Surrogate-model predictions

ML-HSE06 run on 4H-SiC, nearest-neighbor pair of a Pt atom occupying a C site and P substituting for Si (remark: shallow levels aren't counted) finished: (+2/+1) level measured from the valence band maximum = 0.81 eV
ML-estimated HSE06 run on wurtzite AlN, Sn on the Al sublattice directly beside the Al vacancy (remark: shallow levels aren't counted) finished: energy of the +2/+1 transition above the valence band top = 0.22 eV
ML-estimated HSE06 run on α-Al2O3, Ge_Al-Sn_Al complex (remark: shallow levels aren't counted) finished: ε(+2/0) referenced to the valence band edge = 4.99 eV
surrogate HSE06 run on β-Ga2O3, nearest-neighbor pair of a Cu interstitial and Ba in place of one Ga atom (remark: shallow levels aren't counted) finished: (+2/+1) level measured from the valence band maximum = 0.6 eV
estimated HSE06 run on rhombohedral LaAlO3, V_O defect as a nearest neighbour of As on the O sublattice (remark: shallow levels aren't counted) finished: transition level above valence band (+2/+1) = 2.14 eV
ML-estimated HSE06 run on α-quartz SiO2, carbon atom at an interstitial site paired with a lithium interstitial (remark: shallow levels aren't counted) finished: transition level above valence band (0/-1) = 4.4 eV
surrogate HSE06 run on baddeleyite-type HfO2, Na substituting for Hf adjacent to one Y atom in place of a host Hf atom (remark: shallow levels aren't counted) finished: transition level above valence band (0/-1) = 0.89 eV
estimated HSE06 run on wurtzite GaN (P63mc), nearest-neighbour pair of the Zr-on-Ga substitution and the H_i defect (remark: shallow levels aren't counted) finished: transition level above valence band (+2/0) = 2.1 eV
ML-HSE06 run on silicon, Ge atom occupying a Si site paired with interstitial Mn (remark: shallow levels aren't counted) finished: ε(+2/+1) above the valence band maximum = 0.34 eV
estimated HSE06 run on zinc-blende AlAs (F-43m), first-neighbour pair formed by one N atom in place of a host As atom and a vacancy on the As sublattice (remark: shallow levels aren't counted) finished: +1/-1 level relative to the VBM = 1.27 eV
estimated HSE06 run on tetragonal SrTiO3, N replacing an O atom paired with S on the O site (remark: shallow levels aren't counted) finished: location of ε(+1/-1) above the valence band edge = 1.93 eV
ML-estimated HSE06 run on zinc-blende ZnTe, Be_Zn-Hf_Zn complex (remark: shallow levels aren't counted) finished: transition level above valence band (+2/0) = 1.44 eV
surrogate HSE06 run on cubic BN, Ca on B's site next to Si on B's site (remark: shallow levels aren't counted) finished: location of ε(+1/0) above the valence band edge = 0.7 eV
ML-predicted HSE06 run on periclase (MgO), boron on the magnesium site next to substitutional indium on the magnesium sublattice (remark: shallow levels aren't counted) finished: transition level above valence band (-1/-2) = 6.3 eV
ML-HSE06 run on HfSiO4 (I41/amd), nearest-neighbor pair of interstitial potassium and a sulfur atom occupying an oxygen site (remark: shallow levels aren't counted) finished: transition level above valence band (+5/+3) = 0.47 eV
ML-predicted HSE06 run on sinoite (Si2N2O), O on N's site next to interstitial Be (remark: shallow levels aren't counted) finished: +3/+1 charge-state transition energy above the VBM = 1.71 eV
ML-estimated HSE06 run on alpha-quartz GeO2, nearest-neighbor pair of an extra, interstitial N atom and a Co_i interstitial (remark: shallow levels aren't counted) finished: +2/+1 level, VBM-referenced = 1.37 eV